| Formula | Symmetry | Case | Functional | Remark | Result |
|---|---|---|---|---|---|
| Be/SiGe(110) metal-semiconductor junction | - | - | ML-r2SCAN | - | areal energy density of the interface 1.66 J/m² |
| Ag2InAlTe2Se2 | C2, no. 5 | - | ML-r2SCAN and r2SCAN+rVV10 | - | static εr 10.3 |
| β-Al0.5In0.5GaO3/β-Al0.5Ga1.5O3 on β-Al0.5Ga1.5O3(001) | - | - | an ML model of a dielectric-dependent hybrid+SOC | this method failed a lab check | ΔEc (β-Al0.5Ga1.5O3 relative to β-Al0.5In0.5GaO3) 0.49 eV |
| Ge/GaAs1−xPx (x = 0.25) interface grown on GaAs(001) | - | - | ML-HSE06+SOC | this method failed a lab check | ΔEv (Ge relative to GaAs0.75P0.25) 0.64 eV |
| Sc4TiSi2O9F6 | Cmcm | - | ML-r2SCAN | - | static εr 11.6 |
| amorphous Ni66B18Mg16 oxide | - | - | ML-r2SCAN with HSE06's shift | a learned potential made the glass; this method failed a lab check | predicted E_Tauc 4.23 eV |
| B15H15ClN4 | P21/m | - | ML-r2SCAN+rVV10 | - | effective mass of a hole (m*h) 8.4 m0 |
| BaSc3InON | P4/nmm, no. 129 | V_O migration, path: the easiest | ML-r2SCAN on a learned potential's paths | - | migration barrier 2.74 eV |
| SrGa2Sb2 | P63/mmc, no. 194 | - | ML-r2SCAN+rVV10 | - | predicted Eg 0.00 eV |
| amorphous SiO2/Ta2O5-doped TiO2 (23.2 mol% SiO2 and 1 mol% Ta2O5) | - | - | ML-r2SCAN with HSE06's shift | a learned potential made the glass; this method failed a lab check | predicted E_Tauc 4.19 eV |
| MgNb2O6 | Pbcn | N on O's site | ML-HSE06 | further charges may be stable | (+1/0) CTL above the VBM 1.91 eV |
| ZrSiO4(101) (zircon structure) covered by CuZn(110) | - | - | ML-r2SCAN+rVV10 | this method failed a lab check | interfacial cleavage energy 1.08 J/m² |
| Ag(111)/Zr3GeO8(001) | - | - | ML-r2SCAN+rVV10 with HSE06 band edges | this method failed a lab check | Schottky barrier height for electrons 1.23 eV |
| BaI2(001)/MgB9N(0001) heterojunction, lattice match 2 | - | - | ML-r2SCAN+rVV10 with HSE06 band edges | - | ΔEv (BaI2 relative to MgB9N) -1.19 eV |
| RbPb26HS26(100) | Fm-3m, no. 225 | - | ML-r2SCAN | - | valence band maximum below the vacuum level 4.56 eV |
| HfGeS3 | Pnma | - | ML-r2SCAN+rVV10 | - | modulus of rigidity (G) 18.7 GPa |